Estimates, from a fitted model

For each compound: ML-estimated hardness [GPa]; ML-estimated Debye θ [kelvins]; ML-estimated volume per atom [Å³]
CoGdB₄ (Pbam): 16.3 641 9.9
Li3ScEuHBr7: 1.32 199 24
Mn₂DySi₂: 5.5 447 15.9
Mg₀.₂₈Ni₀.₇₂S: 2.85 377 15.4
Re0.4W0.6: 8.1 362 15.3
GeMgP₂: 8.0 400 22
Ga₂Mg₃Ge₆O₁₈: 9.3 532 11.9
Ta₁.₂₇Mn₁.₇₃: 10.2 355 13.9
Cr₀.₂Fe₀.₄Cu₀.₀₈Ni₀.₃₂: 2.25 436 11.8
Sc₀.₇₅Yb₀.₂₅BO₃: 9.8 603 10.6
Dy2Cu2Sn: 4.40 267 21
SiW₃: 15.9 435 14.7
CuLaCaS₃: 2.76 300 22
ZrRuBa: 2.41 160 29
CW₃: 15.7 404 13.0
Pd0.1Co1.9B: 11.3 526 9.1